These calculated values have been blurred a little, so none is exact.

The table lists the approximate r2SCAN (VASP, unrelaxed) electron injection barrier shift for the arsenic dopant replacing germanium at site 3 of atomic plane 4 (coordinated by 1 Ge and 3 Si) at the interface between Si0.5Ge0.5 and amorphous Ti0.50(Si,Ge)0.50, sample 2 as about -0.59 eV.
Applied to the Y–Li complex (Y_Hf–Li_i) in monoclinic hafnium oxide, approximate HSE06 gives the pairing energy for neutral pair from neutral constituents (positive if bound) as about 5.34 eV.
Property: E_c(Zn0.3125Mg0.6875S0.875Se0.125) - E_c(Zn0.5625Mg0.4375S); system: the junction between Mg0.4375Zn0.5625S and Zn0.3125Mg0.6875S0.875Se0.125 on a (001) Zn0.5625Mg0.4375S substrate; approximate HSE06 + spin-orbit coupling value: 0.04 eV.
Result for a vertical YOBr/GeBi2Te4 heterostructure of monolayers (remark: this method failed a lab check: barrier for holes), approximate r2SCAN+rVV10 with HSE06 band edges level, E_v(GeBi2Te4) - E_v(YOBr): about 2.57 eV.
